Estimates for ideal, clean interfaces

Crystal & Theory & Work of separation per unit area [J m-2] \\
\hline
Pm-3m CuAu3(100) on Pm-3m Ti3InN(100) & estimated r²SCAN+rVV10 & 3.93 \\
Ca$_3$WO$_6$(10$\bar{1}$) (P2$_1$/c) grown on NaHF$_2$(01$\bar{1}$2) (R$\bar{3}$m) & estimated r²SCAN+rVV10 & 0.95 \\